{"formula": "Ag16Cu6Ga4O4Sr3", "sg": "#217", "xc": "ML-r²SCAN", "reflectivity (633 nm) [%]": 65}
{"formula": "Ge2InSr2", "sg": "#127", "xc": "ML-r²SCAN", "reflectivity (633 nm) [%]": 50}
{"formula": "AuGa4Pd3Sr2", "sg": "#166", "xc": "ML-r²SCAN", "reflectivity (633 nm) [%]": 74}
{"formula": "AlAu3Zn8", "sg": "#69", "xc": "ML-r²SCAN", "reflectivity (633 nm) [%]": 76}
{"formula": "Al2RhZn", "sg": "#4", "xc": "ML-r²SCAN", "reflectivity (633 nm) [%]": 48}
{"formula": "Ti2Pt2Ga", "sg": "P4/mbm", "xc": "ML-r²SCAN", "reflectivity (633 nm) [%]": 60}
{"formula": "Al3Mn4Sn", "sg": "#123", "xc": "ML-r²SCAN", "reflectivity (633 nm) [%]": 54}
{"formula": "AuPd4Y", "sg": "#65", "xc": "ML-r²SCAN", "reflectivity (633 nm) [%]": 56}
{"formula": "La3P2Pd4Si2", "sg": "#174", "xc": "ML-r²SCAN", "reflectivity (633 nm) [%]": 42}
{"formula": "LaPd8Si4", "sg": "#139", "xc": "ML-r²SCAN", "reflectivity (633 nm) [%]": 55}
{"formula": "Ti4Nb3VB16", "sg": "Amm2", "xc": "ML-r²SCAN", "reflectivity (633 nm) [%]": 57}
{"formula": "Ga2Mg10Sr", "sg": "#69", "xc": "ML-r²SCAN", "reflectivity (633 nm) [%]": 81}
{"formula": "Co6Ga5Zn", "sg": "#164", "xc": "ML-r²SCAN", "reflectivity (633 nm) [%]": 53}
{"formula": "Ir2PdZr", "sg": "#225", "xc": "ML-r²SCAN", "reflectivity (633 nm) [%]": 57}
{"formula": "C7Ta2Zr6", "sg": "#225", "xc": "ML-r²SCAN", "reflectivity (633 nm) [%]": 45}
{"formula": "CuInY4", "sg": "#123", "xc": "ML-r²SCAN", "reflectivity (633 nm) [%]": 50}
{"formula": "La2NiPd", "sg": "#11", "xc": "ML-r²SCAN", "reflectivity (633 nm) [%]": 55}
{"formula": "Bi3SnZr5", "sg": "#193", "xc": "ML-r²SCAN", "reflectivity (633 nm) [%]": 54}
{"formula": "Ni6Pb5Sc3", "sg": "#71", "xc": "ML-r²SCAN", "reflectivity (633 nm) [%]": 52}
{"formula": "Al3Mg2", "sg": "#166", "xc": "ML-r²SCAN", "reflectivity (633 nm) [%]": 89}
{"formula": "Ga4Pd8Sr", "sg": "#139", "xc": "ML-r²SCAN", "reflectivity (633 nm) [%]": 58}
{"formula": "BaIrNiSc", "sg": "R3m", "xc": "ML-r²SCAN", "reflectivity (633 nm) [%]": 50}
{"formula": "MoSi", "sg": "#198", "xc": "ML-r²SCAN", "reflectivity (633 nm) [%]": 44}
{"formula": "AlBi2Cd2", "sg": "#72", "xc": "ML-r²SCAN+rVV10", "reflectivity (633 nm) [%]": 66}
{"formula": "Al2Pd8Sb", "sg": "#29", "xc": "ML-r²SCAN", "reflectivity (633 nm) [%]": 60}
{"formula": "Ga6InNi8Zr", "sg": "#123", "xc": "ML-r²SCAN+rVV10", "reflectivity (633 nm) [%]": 49}
{"formula": "BaNbO8V2", "sg": "#164", "xc": "ML-r²SCAN+U", "reflectivity (633 nm) [%]": 8}
{"formula": "Ag12Ba8CuMg3", "sg": "#6", "xc": "ML-r²SCAN", "reflectivity (633 nm) [%]": 63}
{"formula": "Sr2Cu2Sn3", "sg": "Cmcm", "xc": "ML-r²SCAN", "reflectivity (633 nm) [%]": 47}
{"formula": "In6IrMg2", "sg": "#164", "xc": "ML-r²SCAN", "reflectivity (633 nm) [%]": 68}
{"formula": "HPd9Sn4Y9", "sg": "#146", "xc": "ML-r²SCAN", "reflectivity (633 nm) [%]": 50}
{"formula": "Ag3CoPd12Sc10Tl12", "sg": "#194", "xc": "ML-r²SCAN", "reflectivity (633 nm) [%]": 57}